Neural-network predictions for possibly hypothetical materials (not simulated directly)

Q: What does ML-r2SCAN give for the SrIrGe3 (0 1 0) surface (Cmcm)?
A: The r²SCAN adsorption energy of NH3 is -0.87 eV.